| crystal | space group | system | method | result |
|---|---|---|---|---|
| Mg2Pd3P | R-3m | - | ML-DFT-r2SCAN | spectral reflectance R(λ) at 650 nm 61.0 % |
| Si₆H₁₀O₅ | C2, no. 5 | - | ML-r2SCAN+rVV10 | theoretical density 1.59 g/cm^3 |
| Sr₂CaH₆ | P-3m1, no. 164 | - | ML-r2SCAN shifted to the HSE06 gap | 589 nm absorption coefficient due to k-conserving transitions 0.0 per μm |
| TlIn₂AlF₆ | P6₃cm, no. 185 | - | ML-r2SCAN+SOC | conduction-band spin splitting Δ_c 1.8 meV |
| Pd₃Ag₄Au | Immm, no. 71 | - | ML-DFT-r2SCAN | position of the reflectivity dip 465 nm |
| NaBiCdO₄ | Imma, no. 74 | - | ML-r2SCAN+SOC | CB spin-splitting coefficient α 0.0000 eV Å |
| Au₃Zn₂ | P4/mbm, no. 127 | (001) surface | ML-DFT-r2SCAN | tensile surface stress τ averaged over in-plane directions 1.04 N/m |
| CaBaGe₂O₆ | C2/c, no. 15 | - | ML-r2SCAN shifted to the HSE06 gap | predicted E_onset − E_g 0.223 eV |